Estimated by a model fitted to DFT

crystal & symmetry & case & theory & remark & result \\
\hline
zinc-blende ZnSe & - & Au in interstitial configuration, q = +1 & estimated HSE06 & - & migration enthalpy 0.46 eV \\
zinc-blende GaAs & F-43m & nearest-neighbor pair of Se on the As site and Ge at a Ga site & ML-HSE06 & - & charge-conserving binding energy for Ge_Ga(+1) + Se_As(+1) → Ge_Ga–Se_As(+2) -0.54 eV \\
β-Si3N4 & - & Sn substituting for Si next to Be at an interstitial site & ML-predicted HSE06 & - & binding energy of the pair in charge state 0 2.11 eV \\
C & Fd-3m & Sn occupying one C site next to interstitial Li & ML-estimated HSE06 & shallow levels aren't counted & location of ε(0/-1) above the valence band edge 4.04 eV \\
tungstenite (WS2) & P63/mmc & nearest-neighbour pair of substitutional Fe on the W site and Ga substituting for W & estimated HSE06 & - & binding energy (positive if they attract) (Fe_W(0) + Ga_W(-1) → Fe_W–Ga_W(-1)) 0.04 eV \\
GaP & F-43m & interstitial Nb diffusion, zinc-blende, charge +2 & ML-estimated r2SCAN & - & migration enthalpy 1.73 eV \\
4H-SiC & - & nearest-neighbour configuration of a single O interstitial and the I_C substitutional defect & ML-HSE06 & - & binding energy associated with I_C(+1) + O_i(-2) → I_C–O_i(-1) 2.01 eV \\
rutile SnO2 & - & nearest-neighbor pair of an extra, interstitial chromium atom and an In_Sn substitution & ML-estimated HSE06 & - & binding energy when E_F lies at mid-gap 1.68 eV \\
zincite (ZnO) & - & nearest-neighbor pair of interstitial oxygen and zinc at an oxygen site & ML-estimated HSE06 & shallow levels aren't counted & +4/+2 level below the conduction band minimum 1.71 eV \\
α-Al2O3 & - & Fe on Al's site next to Y on Al's site & estimated HSE06 & shallow levels aren't counted & +1/0 level relative to the VBM 1.27 eV \\
HfZrO4 & Pc & substitutional N on the O site paired with the Cu interstitial at nearest-neighbour distance, an ordered alloy & ML-predicted HSE06 & - & energy lowering upon pairing, N_O(-1) + Cu_i(+2) → N_O–Cu_i(+1) 0.85 eV \\
hexagonal La2O3 & - & Mn_La-Ti_La pair & surrogate HSE06 & - & binding energy (positive if they attract) (Mn_La(+2) + Ti_La(+1) → Mn_La–Ti_La(+3)) 0.28 eV \\
wurtzite AlN & - & Mn on Al's site next to Re on Al's site & ML-predicted HSE06 & shallow levels aren't counted & +3/+2 thermodynamic level below the CBM 5.16 eV \\
bulk hexagonal BN & - & Al substituting for B adjacent to F on the N sublattice & ML-predicted HSE06 & - & neutral binding energy 2.58 eV \\
orthorhombic YF3 & - & interstitially diffusing Co, q = +2 & ML-predicted r2SCAN & - & hopping barrier for long-range diffusion 1.75 eV \\
wurtzite GaN & - & complex of a Cd atom occupying a Ga site and Zn substituting for Ga & surrogate HSE06 & - & fixed-charge binding energy (q = -2) -0.49 eV \\
α-quartz SiO2 & P3221 & Zr in place of one Si atom paired with a Fe interstitial & ML-estimated HSE06 & - & association energy for Zr_Si(-1) + Fe_i(-1) → Zr_Si–Fe_i(-2) 0.61 eV \\
HfSiO4 & I41/amd & one Mn atom in an interstitial position adjacent to Sb on the Hf sublattice & estimated HSE06 & - & binding energy (positive if they attract) (between neutral defects) 2.02 eV \\
anatase (TiO2) & - & Mg_Ti-Ta_Ti complex & ML-estimated HSE06 & shallow levels aren't counted & depth of the +1/-1 level below the CBM 2.59 eV \\
Si & - & +2 state of interstitial W atoms, diamond-cubic & ML-estimated r2SCAN & - & rate-limiting migration barrier 1.56 eV \\
cuprite Cu2O & - & H_i-Mn_i pair & ML-HSE06 & - & fixed-charge binding energy (q = +2) 0.57 eV \\
bixbyite In2O3 & - & gallium in place of one indium atom beside calcium at an indium site & ML-predicted HSE06 & shallow levels aren't counted & 0/-1 level relative to the VBM 0.9 eV \\
ZnTe & F-43m & interstitial S diffusion, zinc-blende, charge 0 & ML-predicted r2SCAN & - & migration barrier 0.6 eV \\
zinc-blende InP & - & As at a site normally held by In paired with a single H interstitial at nearest-neighbour distance & ML-predicted HSE06 & - & binding energy (Fermi level at the valence band's top) -0.29 eV \\
zinc-blende SiGe & - & B substituting for Si next to Zn in place of one Ge atom, an ordered alloy & ML-HSE06 & shallow levels aren't counted & (-2/-3) level measured from the valence band maximum 0.48 eV \\
BeO & - & +4 state of Hf(i), wurtzite & ML-estimated r2SCAN & - & diffusion barrier 2.6 eV \\
ceria (CeO2) & Fm-3m & As on Ce's site next to interstitial K & surrogate HSE06 & shallow levels aren't counted & ε(0/-2) − E_V 3.09 eV \\
baddeleyite-type HfO2 & - & P at a Hf site next to Zr at a Hf site & ML-estimated HSE06 & - & binding energy (positive if they attract) (P_Hf(+1) + Zr_Hf(0) → P_Hf–Zr_Hf(+1)) 0.07 eV \\
monoclinic ZrO2 & - & Ag-on-Zr substitution paired with Nb at a site normally held by Zr at nearest-neighbour distance & estimated HSE06 & - & association energy for Ag_Zr(-3) + Nb_Zr(+1) → Ag_Zr–Nb_Zr(-2) 0.82 eV \\
rock-salt MgO & - & nearest-neighbor pair of Sr in place of one Mg atom and Ga at a Mg site & ML-HSE06 & - & complex binding energy with E_F at the conduction band's bottom 0.21 eV \\
Rh & Fm-3m & P(Rh) diffusing via V(Rh), fcc & ML-r2SCAN & - & long-range migration barrier 1.19 eV \\
Sc2O3 & - & Sb_i in the +1 charge state, bixbyite & estimated r2SCAN & - & energy barrier for diffusion (excluding formation) 1.39 eV \\